C2H4K2N8O2 (P21/c, #14); ML-r2SCAN+rVV10; electron effective mass m* 6.8 m0
Ba8Bi5Mn (I-4); ML-HSE06; estimated energy band gap 0.22 eV
BaSc2Sn2O (P4/mmm, #123); ML-r2SCAN+rVV10; estimated energy band gap 0.00 eV
BaAu2SnSe4 (P422, #89), (3 1 0)-oriented surface; ML-r²SCAN; surface energy per unit area 0.29 J m⁻²